Surrogate-model predictions

Crystal & Theory & Remark & Work of separation [J/m²] \\
\hline
I41/amd Sn(100) on P42/mnm ZnF2(101) & estimated r2SCAN+rVV10 & this method failed a lab check: work of separation & 0.48 \\
P6/mmm LaGa$_2$(10$\bar{1}$2) covered by P6$_3$/mmc cobalt(0001) & estimated r2SCAN+rVV10 & - & 2.69 \\
Im$\bar{3}$m lithium(110) covered by Pbcn ditungsten carbide (101) & estimated r2SCAN+rVV10 & - & 2.67 \\
Fm$\bar{3}$m zirconia(110) covered by P6$_3$/mmc technetium(10$\bar{1}$1) & estimated r2SCAN+rVV10 & this method failed a lab check: work of separation & 1.87 \\
P4$_2$/mnm tin dioxide (110) covered by Fm$\bar{3}$m thallium hexachloroplatinate (110) & estimated r2SCAN+rVV10 & - & 0.47 \\
P63/mmc V2AlC(10-10) on P63/mmc PdTe(10-10) & estimated r2SCAN+rVV10 & - & 1.4 \\
Pm$\bar{3}$m lanthanum tristannide (111) covered by P$\bar{3}$m1 titanium ditelluride (0001) & estimated r2SCAN+rVV10 & - & 0.75 \\
Ca(001) on TaC(001) (rock salt structure) & estimated r2SCAN+rVV10 & this method has passed no lab check, and failed one on pairs that react & 1.52 \\
R-3m LiPb(01-12) on R-3 MgTiO3(01-12) & estimated r2SCAN+rVV10 & this method failed a lab check: work of separation & 1.06 \\
Pmmn ruthenium diboride (110) covered by P6$_3$/mmc beryllium(0001) & estimated r2SCAN+rVV10 & - & 3.63 \\
Fm$\bar{3}$m lutetium nitride (100) covered by P3$_1$21 germanium dioxide (10$\bar{1}$1) & estimated r2SCAN+rVV10 & - & 1.88 \\
Fm$\bar{3}$m lead(100) covered by P$\bar{3}$m1 tantalum hemicarbide (0001) & estimated r2SCAN+rVV10 & - & 2.55 \\